## Rh2ZnGa (Pmma)
ML-r²SCAN results
formation energy: -0.61 eV per atom

## Pb3Ti2O7 (Imm2)
ML-r²SCANh results
formation energy: -2.30 eV per atom

## Fm-3m CoSi2(111) deposited on Fm-3m Cs2PbCl6(111)
ML-r²SCAN+rVV10 with HSE06 band edges results
remark: this method failed a lab check
electron barrier: -0.01 eV

## CaCdOS (P3m1)
ML-r²SCAN results
mean lattice thermal conductivity with one isotope of each element at 300 K by the Boltzmann equation in r2SCAN: 6.1 W/(m K)

## Ni(111)/TiO2-terminated BaTiO3(001) (cubic perovskite type)
ML-r²SCAN+rVV10 results
remark: this method failed a lab check
work of separation: 1.78 J/m²

## Y6P2Te3S(310) surface (C2/m)
ML-r²SCAN+rVV10 results
work function: 3.01 eV

## Au3ScO6 (P-1), substitutional N on the O site (N_O)
ML-r²SCAN with HSE06 band edges results
remark: further charges may be stable
transition level above valence band (0/-1): 2.10 eV

## Sr (P63/mmc), Mg in dilute solid solution
ML-r²SCAN results
heat of solution from its element: 0.31 eV